Estimated by a model fitted to DFT

Q: What does ML-HSE06 give for the H_i defect next to a single Nb atom replacing Si in HfSiO4 [I41/amd]?
A: The binding energy for Nb_Si(-1) + H_i(-1) → Nb_Si–H_i(-2) is 0.53 eV.

Q: What does ML-predicted HSE06 give for the Lu_Hf substitutional defect adjacent to substitutional B on the Zr site in HfZrO4 [Pc] (an ordered alloy)?
A: The binding energy (positive if they attract) (B_Zr(-3) + Lu_Hf(-1) → B_Zr–Lu_Hf(-4)) is -0.19 eV.

Task: estimate the estimated HSE06 result for a complex of a V_Si vacancy and a Na atom at an interstitial site in c-Si.
Answer: binding energy (attraction positive) for v_Si(-2) + Na_i(+1) → v_Si–Na_i(-1) 1.32 eV

Q: What does ML-HSE06 give for P occupying one Ga site in the first coordination shell of Sn at a site normally held by Ga in zinc-blende GaAs?
A: The binding energy for P_Ga(+2) + Sn_Ga(+1) → P_Ga–Sn_Ga(+3) is -0.57 eV.

Q: What does ML-estimated HSE06 give for a complex of cadmium in place of one hafnium atom and titanium in place of one hafnium atom in polar orthorhombic HfO2 [Pca21]?
A: The neutral-state association energy is 0.39 eV.

Q: What does ML-HSE06 give for interstitial C next to interstitial O in θ-Al2O3 [C2/m]?
A: The binding energy (positive if they attract) (Fermi level at the valence band's top) is -0.14 eV.

Q: What does estimated HSE06 give for C replacing a Ga atom next to a F_i interstitial in wurtzite GaN [P63mc]?
A: The binding energy of the neutral pair is 4.01 eV.

Q: What does ML-predicted HSE06 give for Mg on Al's site next to interstitial Co in wurtzite AlN?
A: The binding energy of the +1 complex is 1.48 eV.